Estimates for ideal, clean interfaces

We ran surrogate r2SCAN+rVV10 on hexagonal TiB2(0001) on top of trigonal TiS2(0001) (remark: this method failed a lab check: work of separation) and found that its work of separation is 3.64 J/m².

When hexagonal LiPd(10-10) on top of TaN(10-10) [P-6m2] is calculated with surrogate r2SCAN+rVV10, the work of separation is 2.16 J/m².

When tetragonal ZrO2(101) on top of cubic RbCl(110) is calculated with surrogate r2SCAN+rVV10, the work of separation is 0.57 J/m².

When Cmc21 MoP2(010) on F-43m GaN(100) is calculated with surrogate r2SCAN+rVV10 (remark: this method failed a lab check: work of separation), the work of separation is 2.66 J/m².

We ran surrogate r2SCAN+rVV10 on hexagonal Ti(0001) on top of orthorhombic WTe2(001) and found that its work of separation is 1.86 J/m².

When hexagonal TiB2(10-12) on top of cubic TiW(100) [bcc (100)] is calculated with surrogate r2SCAN+rVV10, the work of separation is 5.18 J/m².

When Pm-3m FeCo(110) on Fm-3m RbF(100) is calculated with surrogate r2SCAN+rVV10 (remark: this method failed a lab check: work of separation), the work of separation is 0.34 J/m².

We ran surrogate r2SCAN+rVV10 on cubic LaCd(110) on top of hexagonal Ti2AlC(0001) and found that its work of separation is 2.77 J/m².

We ran surrogate r2SCAN+rVV10 on hexagonal Os(10-10) on top of tetragonal PdHg(101) and found that its work of separation is 3.22 J/m².

When rhombohedral RbTmO2(10-11) on top of GaSe(0001) [P63/mmc] is calculated with surrogate r2SCAN+rVV10, the work of separation is 0.26 J/m².

We ran surrogate r2SCAN+rVV10 on orthorhombic NiGe(001) on top of monoclinic Ta2Te3(20-1) and found that its work of separation is 0.68 J/m².

When Al(111) on Si-ended CoSi(111) (FeSi structure) is calculated with surrogate r2SCAN+rVV10 (remark: this method has passed no lab check, and failed one on pairs that react), the work of separation is 3.08 J/m².

When orthorhombic CuTe(001) on top of hexagonal NiAs(10-10) is calculated with surrogate r2SCAN+rVV10, the work of separation is 0.38 J/m².

We ran surrogate r2SCAN+rVV10 on Ta(110) on a Ta2Si(101) substrate (remark: this method has passed no lab check, and failed one on pairs that react) and found that its work of separation is 4.43 J/m².

We ran surrogate r2SCAN+rVV10 on cubic SrTiO3(110) on top of cubic Si(100) and found that its work of separation is 1.99 J/m².

When hexagonal Ti2AlC(0001) on top of orthorhombic RuB2(100) is calculated with surrogate r2SCAN+rVV10, the work of separation is 4.85 J/m².

We ran surrogate r2SCAN+rVV10 on tetragonal CoGa3(001) on top of tetragonal CdZnTe2(112) [zincblende (110)] (remark: this method failed a lab check: work of separation) and found that its work of separation is 1.18 J/m².

When tetragonal Ni3P(100) on top of cubic Ir(111) is calculated with surrogate r2SCAN+rVV10, the work of separation is 3.92 J/m².

We ran surrogate r2SCAN+rVV10 on Fd-3m Fe3O4(110) on Fm-3m Co2FeAl(110) and found that its work of separation is 2.62 J/m².

When P4/mmm CuAu(101) on F-43m CuI(100) is calculated with surrogate r2SCAN+rVV10 (remark: this method failed a lab check: work of separation), the work of separation is 0.82 J/m².

We ran surrogate r2SCAN+rVV10 on Cu3Au(111) on a Si-ended Ti3SiC2(0001) substrate (remark: this method has passed no lab check, and failed one on pairs that react) and found that its work of separation is 2.96 J/m².

When cubic Ca(111) on top of orthorhombic LaRh(010) is calculated with surrogate r2SCAN+rVV10, the work of separation is 1.11 J/m².

We ran surrogate r2SCAN+rVV10 on hexagonal WS2(0001) on top of triclinic Nb2Se9(010) and found that its work of separation is 0.24 J/m².

When Fm-3m YPo(100) on I4/mcm Mo5Ge3(100) is calculated with surrogate r2SCAN+rVV10, the work of separation is 1.8 J/m².